Rough figures, taken from calculations and perturbed at random

formula  system  method  remark  result
hcp Ti  Mo_Ti–V_Ti complex  approximate r2SCAN  -  energy barrier for diffusion (excluding formation) (in all three dimensions) 0.53 eV
monoclinic ZrO2  Ca substituting for Zr with Ca on the Zr sublattice as its nearest neighbour  approximate HSE06  -  binding energy (positive if they attract) (Ca_Zr(-2) + Ca_Zr(-2) → Ca_Zr–Ca_Zr(-4)) -0.72 eV
beta-Si3N4  C on the N site paired with a C_Si substitution  approximate HSE06  -  transition level for +3/+2 relative to the VBM -0.1 eV
monoclinic HfO2  one C atom in place of a host O atom in the first coordination shell of the C_O substitutional defect  approximate HSE06  a level of C_O–C_O may be missing  -2/-4 ionization level above the VBM 4.8 eV
Al2O3  Co interstitial in charge state +1, corundum, unpaired electrons: 2  approximate r2SCAN  -  rate-limiting migration barrier (within the (0 0 1) plane) 2.43 eV
litharge-type SnO  Na on Sn's site next to a vacancy of O  approximate HSE06  -  pair binding energy at total charge +1 0.94 eV
α-quartz SiO2  C on the Si site paired with a Li_i interstitial  approximate HSE06  C_Si–Li_i can rearrange into a lower defect  binding energy for C_Si(0) + Li_i(+1) → C_Si–Li_i(+1) 0.59 eV
zinc-blende BAs  N on interstitial sites carrying total charge -1  approximate HSE06  -  rate-limiting migration barrier (in all three dimensions) 1.72 eV